Task: estimate the ML-r2SCAN meta-GGA result for a-Mg23.3Si21.5O33.1N22.1 (remark: a learned potential made the glass).
Answer: predicted gap with tail states 3.09 eV